Predictions of a model fitted to DFT (not first-principles results):

Formula; Symmetry; Method; Average imaginary part of the interband relative permittivity (800–2500 nm)
CrIrSb; Pm; ML-r2SCAN; 21
As3GeSc8Se3; R-3m, rhombohedral; ML-r²SCAN+rVV10; 12
Cd3SnSb3; R-3; ML-r²SCAN+rVV10; 29
Cu3Ag4; P63/m; ML-r2SCAN; 15
Ag2Cs3I9Pb; P-3m1, trigonal; ML-r²SCAN+rVV10; 6
AgSc5Sn6; C2/m, monoclinic; ML-r2SCAN; 39
MgRu2Ti; P4/mmm, tetragonal; ML-r2SCAN; 23
GeRh3Se8; C2/m, monoclinic; ML-r²SCAN+rVV10; 23
Ga4Li12Mg3; I-43d, cubic; ML-r2SCAN; 38
CuNi3Pd4; R-3m, rhombohedral; ML-r2SCAN; 42
Ti4NbZn; C2/m; ML-r2SCAN; 49
Al12Eu3Ir4; P6_3/mmc, hexagonal; ML-r2SCAN; 27
Ni3PtSn4; Pmmm, orthorhombic; ML-r2SCAN; 28
CaNi4Si8; I4/mmm; ML-r2SCAN; 40
ZnScRu2; Fm-3m; ML-r2SCAN; 39
PtSn4W; R-3m, rhombohedral; ML-r2SCAN; 31
CSbV2; R-3m, rhombohedral; ML-r2SCAN; 47
Ru3Sc2Zr; P4/mmm, tetragonal; ML-r2SCAN; 10
AlAuBaIn2; Imm2, orthorhombic; ML-r2SCAN; 26
Ba2GaMg3Pt2; Pm, monoclinic; ML-r2SCAN; 34
F2O3PPb6; C2/m, monoclinic; ML-r2SCAN; 3
Ga3Nb2Ni5Sc5Si5; P6_3/mmc, hexagonal; ML-r2SCAN; 32
Ca2Sn2Sr3; C2/m, monoclinic; ML-r2SCAN; 13
Al6Hg7; R-3m, rhombohedral; ML-r2SCAN; 86
Ba5Sc4Te; Immm; ML-r²SCAN+rVV10; 23
CaGaZn2; Cmcm, orthorhombic; ML-r2SCAN; 30
CrMnPt6; P4/mmm, tetragonal; ML-r2SCAN; 52
InIr4Ru; C2/m, monoclinic; ML-r2SCAN; 78
Ge2Mg8Rh; C2/m, monoclinic; ML-r2SCAN; 27
La2AgSn; R-3m; ML-r²SCAN+rVV10; 26
GaMoTi2; P4/mmm, tetragonal; ML-r2SCAN; 28
Au3BaGa2; Cmcm, orthorhombic; ML-r2SCAN; 38